a-Co32Ge68 by ML-r2SCAN with HSE06's shift (remark: a learned potential made the glass; this method failed a lab check) => predicted Tauc-plot optical bandgap 1.76 eV
Hf6GaAl5 (space group P2/m) by ML-r2SCAN => predicted E_g 0.00 eV
amorphous 57WO3-29ZrO2-14SiO2 (mol%) by ML-r2SCAN (remark: a learned potential made the glass) => static relative permittivity 10.6
CdAg2ZrF8 (space group I-4) by ML-r2SCAN => static dielectric constant κ 13.9
Cu2HgSn2O4 (space group C2/m) by ML-r2SCAN+rVV10 => predicted E_g 0.00 eV
Fe4Co2SiNi5(001) surface (space group Immm) by ML-r2SCAN => work function 4.67 eV
Ni2Ga2Ge (space group P-3m1), (11-20) surface by ML-r2SCAN => energy of oxygen adsorption with the regularized-restored SCAN (r²SCAN) functional 0.42 eV
magnesia (space group Fm-3m), Mg vacancy (Vac_Mg) diffusion, ion charge: 2, path: the easiest by ML-r2SCAN on a learned potential's paths => migration energy barrier 2.14 eV
amorphous 92SiO2·8BaO by ML-r2SCAN+rVV10 (remark: a learned potential made the glass) => Young's modulus 62 GPa
Y4Sc4SiGe5 (space group P2/m) by ML-r2SCAN => predicted E_g 0.00 eV
AlTiTaN4 (space group P4122) by ML-r2SCAN => predicted E_g 0.57 eV
silicon monophosphide (space group Pbcm) by ML-r2SCAN, quasi-harmonic to first order => α_V/3 at 300 K (r2SCAN) 7.1 ppm/°C
Pd (111)–TiAl-terminated antiperovskite-type Ti3AlN (111) interface by ML-r2SCAN+rVV10 (remark: this method failed a lab check) => separation work 5.52 J m⁻²
Rb12Zn17SnS24 (space group C2) by ML-r2SCAN+rVV10 => enthalpy of formation -1.11 eV/atom
amorphous La57Hf37Ti6 oxide by ML-r2SCAN+rVV10 (remark: a learned potential made the glass) => density 7.21 g/cm³
Ti2CBi2 (space group P-3m1) by ML-r2SCAN => enthalpy of formation -0.52 eV/atom
amorphous 34.1In2O3·51.9ZnO·14.1Ga2O3 by ML-r2SCAN+rVV10 (remark: a learned potential made the glass) => Young's modulus 103 GPa
SrAuF6 (space group C2/m) by ML-r2SCAN => predicted E_g 0.97 eV
C10H4N2S4 (space group P21/c) by ML-r2SCAN+rVV10 => shear modulus G 6.2 GPa
Ta3Ti11CoS16 (space group C2/m) by ML-HSE06 => predicted E_g 0.00 eV
LaAlBr6 (space group C2/c), Br vacancy defect by ML-HSE06 (remark: further charges may be stable) => (0/1+) CTL above the VBM 3.36 eV
Mn4V3Te7(211) surface (space group Pm-3n) by an ML model of the study of adsorption in HSE06+D4 (starting from r2SCAN's structures) => E_ads(O) from HSE06+D4 -0.56 eV
KSn2I4Br (space group C2) by ML-r2SCAN => predicted E_g 1.86 eV
Sc2RuIn (space group Fm-3m) by ML-r2SCAN => bulk modulus 112 GPa